ML-DFT (r2SCAN) gives Bi2 Mg1 Y1 (Cmcm) a ΔH_f of -0.56 eV/atom.
ML-HSE06 + SOC predicts that GaAs0.9375P0.0625/Zn0.25Mg0.75S on InP(110) (remark: this method failed a lab check) has a valence-band offset (first layer minus the second layer) of 2.10 eV.
ML-r²SCAN+rVV10 predicts that Ag1 F6 Rb1 Ru1 (C2) has a ΔH_f of -2.11 eV/atom.
ML-r²SCAN+rVV10 gives Ti3V6Si2Ge2W3 (Immm) a predicted electronic band gap of 0.00 eV.
ML-DFT (r2SCAN) predicts that F6 Mn2 Pd1 (P42/mnm) has a total (electronic + ionic) dielectric constant of 6.9.
ML-r²SCAN+rVV10 predicts that Al6Ga11Sb13As4 (I-4m2) has a ΔH_f of -0.27 eV/atom.
ML-DFT (r2SCAN) predicts that the Sb_Au + Au_Sb antisite pair in Au1 Sb1 Ti1 (F-43m) (charge: 0) has a close anti-site pair energy of 2.21 eV.
ML-r²SCAN+rVV10 with HSE06 band edges predicts that F_{Se} in ordered Mg0.5Cd0.5Se (P3m1) (in the growth environment that most promotes this defect) (remark: further charges may be stable) has a ΔH_f (E_F = E_VBM + E_g/2) of 1.13 eV.
ML-DFT (r2SCAN) gives Ba1 F10 Mg3 Ra1 (C2/m) a predicted electronic band gap of 7.65 eV.
ML-DFT (r2SCAN) gives the (210) face of Co24 Fe7 Pd1 (Pm-3m) a surface energy γ of 2.58 J m-2.
ML-DFT (r2SCAN) predicts that BaSiGe3N6 (C2/c) (remark: without LO-TO splitting) has a highest Γ-point phonon frequency of 1001 cm-1.
an ML model of a learned potential gives a-Ge25As18Se57 a ρ of 4.18 g/cm3.
an ML model of a learned potential gives amorphous Si31Ta31Y29Al9 oxide a ρ of 5.01 g/cm3.
ML-hybrid DFT (HSE06) predicts that the (111) face of Co1 O6 Pa1 Sr2 (Fmmm) (from the bulk band edges) has an ionization energy of 5.68 eV.
ML-r²SCAN+rVV10 gives bilayer Sb2Se3 (remark: this method failed a lab check) a work of separation W_sep of 0.302 J m-2.
ML-r²SCAN+rVV10 predicts that a-(SiO2)0.58(ZrO2)0.42 (remark: a learned potential made the glass) has a Young's modulus E of 80 GPa.
ML-DFT (r2SCAN) predicts that C2 Nb3 (Fddd) has an average linear thermal expansivity at T = 300 K of 4.6 ppm/K.
ML-r²SCAN with HSE06 band edges predicts that interstitial Li in Ag2PbF4 (I41/amd) (remark: further charges may be stable) has an ε(+/0) − E_v of 2.99 eV.
ML-HSE06 + SOC gives the InAlP (In content 12.5%)/AlGaP (Al content 81.25%) heterojunction grown on GaAs0.75P0.25(110) (remark: this method failed a lab check) a conduction-band offset (second layer minus the first layer) of 0.01 eV.
ML-evGW0 gives Al3 F17 Sr4 (P1) a predicted electronic band gap of 11.23 eV.
ML-r²SCAN+rVV10 predicts that amorphous 27.4Y2O3·51.9HfO2·20.7Ta2O5 (remark: a learned potential made the glass) has a formation energy of -3.60 eV/atom.
ML-r²SCAN+rVV10 predicts that bilayer Li2MoSe4 (remark: this method failed a lab check) has a work of separation W_sep of 0.226 J m-2.
ML-r²SCAN+U and HSE06 predicts that Ca1 F6 Mg1 Mn1 (P-31c) has a total (electronic + ionic) dielectric constant of 6.6.
ML-r²SCAN+rVV10 with HSE06 band edges gives InGaSb2(100) [P-4m2] [zincblende (110)] covered by Mg(0001) [P63/mmc] (remark: this method failed a lab check) a Schottky barrier to the conduction band of -0.07 eV.
ML-DFT (r2SCAN) gives KBa4O4F (Cmm2) a G of 19.9 GPa.
ML-DFT (r2SCAN) predicts that the (11-20) face of Ga2 Mn8 Os1 Pt1 Ta12 (R-3m) has a surface energy γ of 2.76 J m-2.
ML-r²SCAN with HSE06 band edges predicts that CaMg2 on a Si(111) substrate, with Au segregation (remark: this method failed a lab check) has a Schottky barrier to the conduction band of 0.45 eV.
ML-DFT (LDA) gives the (100) face of Hf1 Ta1 Tc2 (Fm-3m) a work function Φ of 3.87 eV.
ML-DFT (r2SCAN) gives the (11-20) surface of BaMgAgAl (R3m) a surface energy γ of 0.68 J m-2.
ML-r²SCAN+rVV10 predicts that Mn1 Se4 Si1 Tl2 (I-42m) (at a temperature of 300 K) has a k_L (no isotope scattering) of 0.51 W m⁻¹ K⁻¹.
ML-DFT (r2SCAN) predicts that Co4 Er1 Si7 Ti1 Zr1 (P4/mmm) has an intraband plasma frequency of 3.12 eV.
ML-r²SCAN+rVV10 predicts that I4/mcm CoSn2(101) on Fm-3m CdF2(110) (remark: this method failed a lab check) has a W_sep of 0.77 J m-2.